Estimated by a model fitted to DFT

| Compound | Method | Remark | Work of separation [J/m²] |
|---|---|---|---|
| orthorhombic RuB2(110)/hexagonal CuScO2(11-22) junction | ML-predicted r2SCAN+rVV10 | this method failed a lab check: work of separation | 2.3 |
| cubic TbHg(111)/α-Ti2Se(010) junction | ML-predicted r2SCAN+rVV10 | - | 2.7 |